| formula | symmetry | system | functional | remark | result |
|---|---|---|---|---|---|
| melt-quenched amorphous Y–Si–Sr–Ti–O (16.3 at.% Y, 10.1 at.% Si, 8.6 at.% Sr, 3.9 at.% Ti and 61.1 at.% O) | - | - | ML-r2SCAN meta-GGA | a learned potential made the glass | predicted gap with tail states 3.66 eV |
| In0.75Al0.25P/Al0.0625Ga0.9375As (substrate: GaSb(001)) | - | - | ML-HSE06 + SOC | this method failed a lab check | conduction band offset ΔEc (positive if lower in In0.75Al0.25P) -0.47 eV |
| 1L-arsenene in contact with Mo (110) | - | - | ML-r2SCAN+rVV10 | - | unrelaxed work of separation W_sep 2.06 J m⁻² |
| triclinic Cs4HfTi3Cu4Se12 | P-1, #2 | (10-2) surface plane, from the bulk band edges | ML-r2SCAN+rVV10 | - | E_vac − E_VBM 4.21 eV |
| MnFe2O4 | Imma | neutral O vacancy, O-rich | ML-r2SCAN+U | - | defect formation energy 4.22 eV |
| Ag2ZnSiS4 | Pc | Sr on Ag's site, in the growth that favours it most | ML-r2SCAN with HSE06 band edges | further charges may be stable | ΔHf (EF = E_VBM + Eg/2) 1.37 eV |
| Hf6N5Zn2 | R-3m | - | ML-r2SCAN+rVV10 | - | predicted bandgap energy 0.00 eV |
| tetragonal AgHg2InSe4 | I-42m, #121 | - | ML-HSE06 hybrid DFT | - | predicted bandgap energy 0.35 eV |